compound  symmetry  theory  Abbe number
TlBaGaF6  No. 149  ML-r²SCAN shifted to the HSE06 gap  46.7
AcLaNdPuO8  No. 5  ML-r²SCAN+U shifted to the HSE06 gap  12.5
Ge4H6Cl2N2OV  P-1  ML-r²SCAN+rVV10 shifted to the HSE06 gap  17.6
Cr7Tc2B8S2O32  No. 148  ML-r²SCAN+U shifted to the HSE06 gap  13.7
K4Bi2O5  P-1  ML-r²SCAN shifted to the HSE06 gap  18.1
CsRb11Sc3PaS13  Pmc21  ML-r²SCAN+rVV10 shifted to the HSE06 gap  16.2
C28H32CaN2O4P2S4  P-1  ML-r²SCAN+rVV10 shifted to the HSE06 gap  19.0
MgAlBO4  No. 63  ML-r²SCAN shifted to the HSE06 gap  86
CsTl2MgF5  Immm  ML-r²SCAN shifted to the HSE06 gap  26.9
C10H10AuClN2Se2  No. 15  ML-r²SCAN+rVV10 shifted to the HSE06 gap  9.1
BaAl4Ga8O19  No. 12  ML-r²SCAN with independent particles and HSE06's gap  54.9
K3Rb9Cu3PdF20  P4/mbm  ML-r²SCAN shifted to the HSE06 gap  67